Rough figures, taken from calculations and perturbed at random

According to approximate DFT-HSE06, B on the Si site neighboring B on the Si site (B_Si–B_Si) in sinoite (Si2N2O) has a binding energy of the complex for Fermi level in the middle of the gap (> 0 is attractive) of -0.36 eV. According to approximate DFT-HSE06, Mg on the Hf site neighboring Ti on the Hf site (Mg_Hf–Ti_Hf) in polar orthorhombic HfO2 [Pca21, no. 29] (remark: the host may rearrange around Mg_Hf–Ti_Hf(+1); a lower state of Mg_Hf–Ti_Hf(+1) may be missing; the host may rearrange around Mg_Hf(+1)) has a binding energy of the complex for (Mg_Hf-Ti_Hf)[+] from Mg_Hf[+] + Ti_Hf[0] (> 0 is attractive) of 1.29 eV. At the approximate DFT-HSE06 level, Al on the Si site neighboring a H interstitial defect (Al_Si–H_i) in alpha-quartz SiO2 shows a binding energy of the complex for Fermi level in the middle of the gap (> 0 is attractive) of 1.82 eV. According to approximate DFT-HSE06, Ge on the Al site neighboring Zn on the Al site (Ge_Al–Zn_Al) in α-Al2O3 [R-3c, no. 167] has a binding energy of the complex for (Ge_Al-Zn_Al)[0] from Ge_Al[+] + Zn_Al[-] (> 0 is attractive) of 0.4 eV.